Estimated by a model fitted to DFT

wurtzite ZnO, Re_int in the +1 charge state by ML-predicted HSE06 -> hopping barrier for long-range diffusion 1.37 eV
LiTaO3 (R3c), Si migration by the interstitial mechanism, rhombohedral, charge +4 by surrogate r2SCAN -> diffusion barrier 2.57 eV
Ga2O3, Ta_int in charge state +4, β-phase by surrogate HSE06 -> long-range migration barrier 1.55 eV
ZnSe (F-43m), C_Zn with a neighbouring V_Zn carrying total charge 0, zinc-blende by ML-predicted r2SCAN -> hopping barrier for long-range diffusion 2.43 eV